Predictions of a model fitted to DFT for real and hypothetical materials.

Crystal & Space group & System & Functional & Remark & Result \\
\hline
(010)-oriented Hf$_5$CrGa$_5$Co surface & Cmmm, No. 65 & - & an ML model of the study of adsorption in HSE06+D4 (starting from r2SCAN's structures) & - & E$_{ads}$(F) from HSE06+D4 -2.19 eV \\
hexagonal Co(10$\bar{1}$0) on top of tetragonal La$_2$O$_2$Te(102) & - & - & ML-r2SCAN+rVV10 & this method failed a lab check & work of separation per unit area 1.37 J m-2 \\
Er7ScSn8Te16 & Cm & - & ML-HSEsol & 4f levels left out & estimated energy gap 0.18 eV \\
amorphous Si52Al42Sr6 oxide & - & - & ML-r2SCAN meta-GGA & a learned potential made the glass & formation energy per atom (ΔE$_f$) -3.03 eV atom⁻¹ \\
ScIn3O3 & P1 & neutral O vacancy, O-rich & ML-r2SCAN meta-GGA & - & E$_{form}$ 4.68 eV \\
amorphous Si$_{22.3}$Al$_{12}$Ti$_{1.1}$O$_{64.7}$ & - & - & ML-r2SCAN meta-GGA & a learned potential made the glass & estimated gap with tail states 3.60 eV \\
Ca3Pd4In7 & C2/m & (100) surface & ML-DFT (PBEsol) & - & γ$_{surf}$ 0.90 J m-2 \\
monolayer α-In2Se3 (octahedral In down) on Ir(111) & - & - & ML-r2SCAN+rVV10 & - & unrelaxed work of separation W$_{sep}$ 1.65 J m-2 \\
amorphous Zr$_{21.8}$Hf$_{7.6}$Al$_{2.8}$Ba$_{2.4}$O$_{65.4}$ & - & - & ML-r2SCAN+rVV10 & a learned potential made the glass & formation energy per atom (E$_{form}$) -3.63 eV atom⁻¹ \\
(111)-oriented CaHfRu$_2$ surface & Fm$\bar{3}$m, No. 225 & - & ML-DFT (PBEsol) & - & γ$_{surf}$ 1.51 J m-2 \\
Tl$_2$RhF$_6$ & R$\bar{3}$, No. 148 & - & ML-r2SCAN+rVV10 & - & ω$_p$ 0.87 eV \\
Cd5Se4S & P3m1 & Cd vacancy, in the growth that favours it most & ML-r2SCAN with HSE06 band edges & further charges may be stable & defect formation energy with E$_F$ halfway between the VBM and CBM 1.68 eV \\
CaAlSiH2 & P3m1 & - & an ML model of an optimally tuned hybrid with spin-orbit coupling & - & estimated energy gap 1.19 eV \\
Y$_9$Sc$_3$Ta$_3$Ti & Imm2, No. 44 & - & ML-r2SCAN meta-GGA & - & bulk modulus 57 GPa \\
In$_3$SeBr$_7$ & P3m1, No. 156 & - & ML-r2SCAN+rVV10 & - & average electron effective mass 0.38 m_0 \\
bismuth & R$\bar{3}$m, No. 166 & dilute solid solution of chromium & ML-r2SCAN+rVV10 & - & enthalpy of solution from the pure element 1.63 eV \\
NbTa/Al$_2$O$_3$ interface, with 7 interfacial O atoms per nm² & - & - & ML-r2SCAN meta-GGA & a learned potential made the glass & unrelaxed work of separation 2.12 J m-2 \\
CoPt$_7$ & Fm$\bar{3}$m, No. 225 & - & ML-DFT (PBEsol) & - & bulk resistivity at room temperature 9.8 μΩ cm \\
Mn$_2$ZnSnS$_4$ & Pmn2$_1$, No. 31 & Va$_\text{Mn}$ & ML-r2SCAN with HSE06 band edges & further charges may be stable & (-1/0) level relative to the valence band maximum 0.59 eV \\
AlGaAs$_2$(001) with a Mg$_3$La overlayer & - & - & ML-r2SCAN meta-GGA & - & interfacial energy γ -0.93 J m-2 \\
DyZr$_3$N$_2$ & C2/m, No. 12 & - & ML-r2SCAN meta-GGA & - & formation enthalpy -1.32 eV atom⁻¹ \\
Ba$_4$BiP$_{12}$Pt$_8$Au & C2/c, No. 15 & - & ML-r2SCAN meta-GGA & - & electronic dielectric constant 16.7 \\
(01$\bar{1}$8)-oriented KBaGa$_2$Nb$_4$O$_{12}$ surface & R$\bar{3}$m, No. 166 & - & ML-r2SCAN meta-GGA & - & γ$_{surf}$ 1.01 J m-2 \\
Na$_2$Tm$_2$B$_2$WO$_{10}$ & P2$_1$/c, No. 14 & - & ML-r2SCAN meta-GGA & - & static relative permittivity 11.3 \\
CaNiRuB$_2$ & Fdd2, No. 43 & - & ML-r2SCAN meta-GGA & - & estimated energy gap 0.00 eV \\
HfTiO4 & P2/c & Mn on Hf's site & ML-r2SCAN with HSE06 band edges & further charges may be stable & (-1/0) level relative to the valence band maximum 2.12 eV \\
(112)-oriented YGe surface & Cmcm, No. 63 & - & ML-r2SCAN meta-GGA & - & γ$_{surf}$ 1.05 J m-2 \\
amorphous Si$_{20.1}$B$_{9.3}$Zr$_{6.6}$Ca$_{2.7}$O$_{43.5}$N$_{17.8}$ & - & - & ML-r2SCAN meta-GGA & a learned potential made the glass & total dielectric constant (electronic + ionic) 7.9 \\
NaGdZn14Ge16As24P8 & P1 & - & ML-HSE06 hybrid DFT & - & estimated energy gap 1.15 eV \\
rhombohedral PrAlO$_3$(10$\bar{1}$1) on top of cubic MgSe(100) & - & - & ML-r2SCAN+rVV10 & this method failed a lab check & work of separation per unit area 1.00 J m-2 \\
amorphous Sr$_{31.5}$Si$_{14.1}$O$_{43.5}$N$_{10.9}$ & - & - & ML-HSE06 hybrid DFT & a learned potential made the glass & estimated gap with tail states 3.23 eV \\
Ca$_2$TeVO$_6$ & C2, No. 5 & - & ML-r2SCAN+U and HSE06 & - & electronic dielectric constant 3.91 \\